# Values estimated by a neural network for materials that may not exist

[ML-r2SCAN] Sn3MnCs2O8 (R3m): mh = 7 mₑ